Surrogate-model predictions

- Nb5Se4(110) grown on Ag2GeO3(001): ML-estimated r2SCAN+rVV10 (remark: this method failed a lab check: work of separation) work of separation 1.4 J/m²
- BaTe3(001) grown on GaP(100): ML-estimated r2SCAN+rVV10 work of separation 1.6 J/m²
- Pt3Si(10-1) grown on AgAlTe2(101): ML-estimated r2SCAN+rVV10 (remark: this method failed a lab check: work of separation) work of separation 1.4 J/m²
- Ba2PbO4(112) grown on CaPtO3(010): ML-estimated r2SCAN+rVV10 work of separation 2.6 J/m²
- Pbam Ti9Se2(100) on Fm-3m LaH2(111): ML-estimated r2SCAN+rVV10 work of separation 1.9 J/m²
- P-3m1 Ni2In3(10-10) on Cmcm Ca3VN3(010): ML-estimated r2SCAN+rVV10 (remark: this method failed a lab check: work of separation) work of separation 1.3 J/m²
- Ta5B6(010) grown on MgCu2(100): ML-estimated r2SCAN+rVV10 work of separation 3.9 J/m²
- TaB2(0001) grown on CoPt(001): ML-estimated r2SCAN+rVV10 work of separation 6.1 J/m²
- cubic La(111) grown on LaGa2(0001): ML-estimated r2SCAN+rVV10 work of separation 2.7 J/m²
- I4/mmm WSi2(101) on P-421m BaS3(100): ML-estimated r2SCAN+rVV10 (remark: this method failed a lab check: work of separation) work of separation 1.5 J/m²
- MgAl2O4(110) grown on InGaAs2(100) [zincblende (110)]: ML-estimated r2SCAN+rVV10 work of separation 1.1 J/m²
- Sc(0001) coating on α-MoB-type MoB(110): ML-estimated r2SCAN+rVV10 (remark: this method has passed no lab check, and failed one on pairs that react) work of separation 4 J/m²
- CoGa(110) grown on cubic C(110): ML-estimated r2SCAN+rVV10 (remark: this method failed a lab check: work of separation) work of separation 3.9 J/m²
- Au(111) grown on Ir(110): ML-estimated r2SCAN+rVV10 work of separation 3.3 J/m²
- ScAl3(110) grown on tetragonal GeO2(101): ML-estimated r2SCAN+rVV10 (remark: this method failed a lab check: work of separation) work of separation 3.2 J/m²
- Fm-3m Ag(110) on P-421m BaTe3(100): ML-estimated r2SCAN+rVV10 (remark: this method failed a lab check: work of separation) work of separation 1.4 J/m²
- Sn(101) grown on Ba2PbO4(110): ML-estimated r2SCAN+rVV10 (remark: this method failed a lab check: work of separation) work of separation 1.2 J/m²
- R-3m Sb(0001) on P42/mnm SnO2(101): ML-estimated r2SCAN+rVV10 (remark: this method failed a lab check: work of separation) work of separation 0.7 J/m²
- Y3Ge5(001) grown on YP(100): ML-estimated r2SCAN+rVV10 work of separation 1.1 J/m²
- TiGa3(112) grown on SrMoO4(101): ML-estimated r2SCAN+rVV10 (remark: this method failed a lab check: work of separation) work of separation 0.7 J/m²
- Ti5Si3(0001) grown on RbNdSe2(0001): ML-estimated r2SCAN+rVV10 (remark: this method failed a lab check: work of separation) work of separation 0.5 J/m²
- SrCN2(01-12) grown on K2O(110): ML-estimated r2SCAN+rVV10 work of separation 0.6 J/m²
- Ti5Si4(001) grown on Rh(110): ML-estimated r2SCAN+rVV10 work of separation 5.3 J/m²
- R-3m BaSiF6(10-10) on Fd-3m Y2Ti2O7(100): ML-estimated r2SCAN+rVV10 work of separation 0.9 J/m²